# Output of a DFT surrogate for real and hypothetical materials (not first-principles results)

- ordered ZrTa0.75Nb0.25Zn in Pmmn: ML-r2SCAN interband part of Im ε(ω) at a photon energy of 0.75 eV 54